{"compound": "La₂ZnS₄", "space_group": "Pnma", "system": "zinc-on-sulfur antisite defect", "method": "ML-DD-RSH-CAM", "remark": "further charges may be stable", "(0/-) CTL above the VBM [eV]": 3.57}
{"compound": "InGaAlSb₃", "space_group": "Imm2", "system": "tin-on-indium substitution", "method": "ML-HSE", "remark": "further charges may be stable", "(+/0) CTL above the VBM [eV]": 0.95}
{"compound": "amorphous Zr–Al–Te–O (16.7 at.% Zr, 13.5 at.% Al, 5.3 at.% Te and 64.4 at.% O)", "method": "ML-r²SCAN with HSE06's shift", "remark": "a learned potential made the glass; this method failed a lab check", "estimated optical gap E_opt from Tauc extrapolation [eV]": 4.52}
{"compound": "amorphous GePTe (atomic ratio Ge:P:Te = 35:28:37)", "method": "ML-r²SCAN with HSE06's shift", "remark": "a learned potential made the glass; this method failed a lab check", "estimated optical gap E_opt from Tauc extrapolation [eV]": 0.38}